Machine-learning estimates, not calculations

Compound; Functional; Remark; Work of separation [J m⁻²]
I4/mmm MoSi2(101) on P-3m1 HfS2(0001); estimated r²SCAN+rVV10; this method failed a lab check: work of separation; 0.43
hexagonal LaCu2 (10-11)/orthorhombic Ca2SiO4 (100); estimated r²SCAN+rVV10; this method failed a lab check: work of separation; 1.13
Pm-3m VIr3(110) on Pm-3m ErMg(111); estimated r²SCAN+rVV10; -; 4.44
rhombohedral Pt3Te4 (0001)/cubic Na2Se (111); estimated r²SCAN+rVV10; this method failed a lab check: work of separation; 0.28
Fm-3m Rh(110) on I41/a BaMoO4(112); estimated r²SCAN+rVV10; this method failed a lab check: work of separation; 1.17
hexagonal Ti (0001)/orthorhombic CoGe2 (111); estimated r²SCAN+rVV10; -; 4
Ir (001)/baddeleyite-type HfO2 (111) interface; estimated r²SCAN+rVV10; this method failed a lab check: a work of adhesion's change between two substrates; 1.55
NiAl (110)/Sr2TiO4 (001) interface; estimated r²SCAN+rVV10; this method failed a lab check: a work of adhesion's change between two substrates; 1.05